{"formula": "fluorite-structured CaF2(111) with a CuPd(110) overlayer", "xc": "ML-r2SCAN+rVV10 with HSE06 band edges", "electron barrier [eV]": 4.21}
{"formula": "tetragonal B3C3N2", "sg": "P-4m2, tetragonal", "xc": "ML-DFT-r2SCAN", "bulk modulus [GPa]": 326}
{"formula": "CuMnAs(100) on top of BeAl2O4(010)", "xc": "ML-r2SCAN+rVV10 with HSE06 band edges", "remark": "this method failed a lab check", "electron barrier [eV]": 3.59}
{"formula": "tetragonal LiAcO2", "sg": "I4_1/amd, tetragonal", "xc": "ML-DFT-r2SCAN", "electronic permittivity by r2SCAN": 3.79}